Learned estimates of DFT results:

- CuZn2F8 in C2/m: ML-DFT (r2SCAN) plasma frequency 1.40 eV
- CsMo6S12 in P-1, no. 2: ML-DFT (r2SCAN) estimated band gap 0.00 eV
- melt-quenched amorphous Ta26.9La2.3O70.8: ML-r²SCAN with HSE06's shift (remark: a learned potential made the glass; this method failed a lab check) estimated Tauc gap 4.69 eV
- melt-quenched amorphous Ti26.9Ta3Si3O67.2: ML-r²SCAN with HSE06's shift (remark: a learned potential made the glass; this method failed a lab check) estimated Tauc gap 4.09 eV
- Ca3Ge2MgN6 in P2_1/m, no. 11: ML-DFT (r2SCAN) estimated band gap 2.01 eV
- body-centered tetragonal indium, dilute W solute: ML-DFT (r2SCAN) heat of solution from its element 3.10 eV
- SrxCa1−xSnO3 (x = 0.5)/SrHfO3 heterojunction (substrate: Ba0.5Pb0.5Sn0.5Ti0.5O3(001)): an ML model of a dielectric-dependent hybrid with spin–orbit coupling (remark: this method failed a lab check) electron barrier from the first layer into the second 2.08 eV
- melt-quenched amorphous Al23.7Zr11.9Nb1.5O63: ML-r²SCAN with HSE06's shift (remark: a learned potential made the glass; this method failed a lab check) estimated Tauc gap 4.84 eV
- GaAs/Si0.125Ge0.875 on Si0.25Ge0.75(001): ML-HSE06 with spin–orbit coupling (remark: this method failed a lab check) hole barrier from the first layer into the second -0.44 eV
- melt-quenched amorphous Sn20.3Zn7.6Ge6.2Al2.2O63.8: ML-r²SCAN+rVV10 (remark: a learned potential made the glass) density 5.93 g/cm³
- MoB2(01−12) (rhombohedral MoB2 structure) with a Nb(110) overlayer: ML-r²SCAN+rVV10 (remark: this method failed a lab check) work of separation 4.52 J/m²
- ZrIn2Si in I4/mmm: ML-DFT (r2SCAN) shear modulus 39.4 GPa
- crystalline Ti3Hf deposited on a-ZrO2: ML-DFT (r2SCAN) (remark: a learned potential made the glass; this method failed a lab check) effective work function 3.55 eV
- AtH2Zr in Ama2, no. 40: ML-hybrid DFT (HSE06) estimated band gap 0.00 eV
- melt-quenched amorphous boron-tellurium-selenium (12 at.% B, 80 at.% Te and 8 at.% Se): ML-r²SCAN+rVV10 (remark: a learned potential made the glass) Young's modulus 19.3 GPa
- melt-quenched amorphous Y15.7Si8.4Al8Ta4.4O63.4: ML-hybrid DFT (HSE06) (remark: a learned potential made the glass) estimated gap with tail states 5.33 eV
- melt-quenched amorphous Hf25.3In7.6Si1.7O65.4: ML-r²SCAN with HSE06's shift (remark: a learned potential made the glass; this method failed a lab check) estimated Tauc gap 4.63 eV
- BiLiRhSc in F-43m, no. 216: ML-DFT (r2SCAN) mean electron mass 0.96 electron masses
- AgGa3As2Se2 in P-4m2, Mg on Ga's site: ML-r²SCAN with HSE06 band edges (remark: further charges may be stable) transition level above valence band (0/-1) 0.05 eV
- NiO12Sc2Sr3Ta2 in Ibam, no. 72: ML-DFT (r2SCAN) estimated band gap 2.58 eV
- LaN7Sc2Si3 in Ccc2, no. 37, at a temperature of 300 K: ML-DFT (r2SCAN) isotopically pure lattice thermal conductivity 5.6 W/(m K)
- Al6Hf2Y in Cm, no. 8: ML-r²SCAN, quasi-harmonic to first order mean linear thermal expansion at 300 K by r2SCAN 9.8 10⁻⁶/K
- melt-quenched amorphous Te29.5Ta3.3O67.2: ML-r²SCAN+rVV10 (remark: a learned potential made the glass) density 5.81 g/cm³
- PbSnO3/SrZrxTi1−xO3 (x = 0.75) heterojunction (substrate: Sr0.5Pb0.5ZrO3(001)): an ML model of a dielectric-dependent hybrid with spin–orbit coupling (remark: this method failed a lab check) hole barrier from the first layer into the second 0.73 eV